Surrogate-model predictions

Calculations on tetragonal Ba<sub>2</sub>ZnN<sub>2</sub>(101) covered by tetragonal PtS(112) with ML-r2SCAN+rVV10 yield a work per unit area to separate the interface into two free surfaces of 1.2 J/m^2.
Calculations on cubic Ca<sub>2</sub>Ta<sub>2</sub>O<sub>7</sub>(100) covered by cubic ScS(100) with ML-r2SCAN+rVV10 (remark: this method failed a lab check: work of separation) yield a work per unit area to separate the interface into two free surfaces of 0.7 J/m^2.
Calculations on cubic Cu<sub>3</sub>TaSe<sub>4</sub>(100) covered by orthorhombic HfGe<sub>2</sub>(010) with ML-r2SCAN+rVV10 (remark: this method failed a lab check: work of separation) yield a work per unit area to separate the interface into two free surfaces of 0.9 J/m^2.
With ML-r2SCAN+rVV10, we obtain for Ce(001) on B2O3(01−11) (trigonal boria structure) (remark: this method failed a lab check: a work of adhesion's change between two substrates) a reversible work per unit area to separate the interface into two free surfaces of 0.9 J/m^2.
Calculations on orthorhombic Ca<sub>3</sub>VN<sub>3</sub>(001) covered by orthorhombic SrSn(010) with ML-r2SCAN+rVV10 (remark: this method failed a lab check: work of separation) yield a work per unit area to separate the interface into two free surfaces of 0.8 J/m^2.
With ML-r2SCAN+rVV10, we obtain for Fm-3m ThSe(100) on Fm-3m Ac(110) a work per unit area to separate the interface into two free surfaces of 1 J/m^2.
Calculations on hexagonal WS<sub>2</sub>(0001) covered by orthorhombic PdF<sub>4</sub>(010) with ML-r2SCAN+rVV10 yield a work per unit area to separate the interface into two free surfaces of 0.8 J/m^2.
Calculations on cubic NaCl(100) covered by cubic YMg(100) with ML-r2SCAN+rVV10 (remark: this method failed a lab check: work of separation) yield a work per unit area to separate the interface into two free surfaces of 0.7 J/m^2.
With ML-r2SCAN+rVV10, we obtain for cubic NaBr(100) covered by tetragonal Hf<sub>2</sub>Si(101) (remark: this method failed a lab check: work of separation) a work per unit area to separate the interface into two free surfaces of 0.7 J/m^2.
With ML-r2SCAN+rVV10, we obtain for cubic ErAuSn(110) covered by orthorhombic BaPd(010) (remark: this method failed a lab check: work of separation) a work per unit area to separate the interface into two free surfaces of 1.5 J/m^2.
Calculations on Im-3m Ta(110) on C2/c YNbO4(010) with ML-r2SCAN+rVV10 (remark: this method failed a lab check: work of separation) yield a work per unit area to separate the interface into two free surfaces of 1.8 J/m^2.
Calculations on tetragonal CaWO<sub>4</sub>(001) covered by cubic SrO(100) with ML-r2SCAN+rVV10 yield a work per unit area to separate the interface into two free surfaces of 0.7 J/m^2.
With ML-r2SCAN+rVV10, we obtain for Li(110) on CaMoO4(001) (scheelite structure) (remark: this method failed a lab check: a work of adhesion's change between two substrates) a reversible work per unit area to separate the interface into two free surfaces of 1.2 J/m^2.
With ML-r2SCAN+rVV10, we obtain for TiO<sub>2</sub>(112) [I4<sub>1</sub>/amd] covered by orthorhombic ScSi(001) (remark: this method failed a lab check: work of separation) a work per unit area to separate the interface into two free surfaces of 1.5 J/m^2.
Calculations on a Ta(110) coating on LaPO<sub>4</sub>(010) with ML-r2SCAN+rVV10 (remark: this method failed a lab check: a work of adhesion's change between two substrates) yield a reversible work per unit area to separate the interface into two free surfaces of 0.9 J/m^2.
With ML-r2SCAN+rVV10, we obtain for P21/m NbSe3(10-1) on Fd-3m HfMo2(110) a work per unit area to separate the interface into two free surfaces of 2.5 J/m^2.